Estimates from a network trained on simulations for real and hypothetical materials (not first-principles results):

Task: estimate the ML-r2SCAN+rVV10 result for ML ZrS2 contacted by NiSi2(110).
Answer: unrelaxed work of separation W_sep 0.39 J m-2

Q: What does ML-r2SCAN+rVV10 with HSE06 band edges give for Im-3m Cs(100) on F-43m LiAlGe(100) (remark: this method failed a lab check)?
A: The barrier height Φ_Bn is 0.19 eV.

Task: estimate the ML-HSE06 result for nitrogen on the tellurium site in Ho1 Sb1 Te3 in R-3m (remark: further charges may be stable; 4f levels left out).
Answer: charge-state transition level (0/1-) referenced to the VBM 0.01 eV

Task: estimate the ML-r2SCAN result for Ni3MnGa2 in P4mm.
Answer: estimated band gap 0.00 eV

Q: What does ML-r2SCAN give for amorphous SiO2/HfO2 with an oxide layer of 75% Na and 25% Pm (remark: a learned potential made the glass; this method failed a lab check; the HfO2 is largely crystalline)?
A: The gate threshold voltage shift is -1.371 V.

Task: estimate the ML model of a dielectric-dependent hybrid + spin-orbit coupling result for the CaGe0.5Sn0.5O3/PbTi0.75Sn0.25O3 interface, (001) orientation, at the in-plane lattice constant of LaAl0.5Ga0.5O3 (remark: this method failed a lab check).
Answer: barrier height for electrons going from CaSn0.5Ge0.5O3 to PbSn0.25Ti0.75O3 -0.69 eV

Task: estimate the ML-r2SCAN result for B2 K1 O6 Ta1 in Pmn21 (remark: without LO-TO splitting).
Answer: highest-frequency Γ mode without LO–TO splitting 1522 cm-1

Q: What does ML-r2SCAN give for Nd1 Pt5 Rh1 Zn17 in P21/m?
A: The Drude plasma energy ħΩ_p is 4.18 eV.

Task: estimate the ML-HSE06 result for TiWFe4BeC in I41md.
Answer: estimated band gap 0.00 eV

Q: What does ML-r2SCAN+rVV10 give for 66.7GeO2-13Ta2O5-20.3ZrO2 glass (mol%) (remark: a learned potential made the glass)?
A: The modulus of elasticity is 68 GPa.

Task: estimate the ML-HSE06 result for AgPO4 in I-4.
Answer: estimated band gap 2.12 eV

Task: estimate the ML-r2SCAN with HSE06 band edges result for magnesium on the aluminum site in Al2 Ba1 O4 in P63 (remark: further charges may be stable).
Answer: charge-state transition level (0/1-) referenced to the VBM 1.59 eV

Q: What does ML-r2SCAN+rVV10 with HSE06 band edges give for TiN(001)/corundum-type Al2O3(0001)?
A: The barrier height Φ_Bn is 3.69 eV.

Task: estimate the ML-r2SCAN+rVV10 result for Ta0.81Ba0.16B0.03O0.647N1.055 glass (remark: a learned potential made the glass).
Answer: modulus of elasticity 113 GPa

Task: estimate the ML-r2SCAN+rVV10 result for Ba2 Bi1 Na1 Te1 in P3.
Answer: hole effective mass m_p* 1.08 m₀

Q: What does ML-r2SCAN+rVV10 with HSE06 band edges give for FeSi(100) grown on ErAuSn(110) (remark: 4f levels left out)?
A: The barrier height for holes going from FeSi to ErAuSn is -0.88 eV.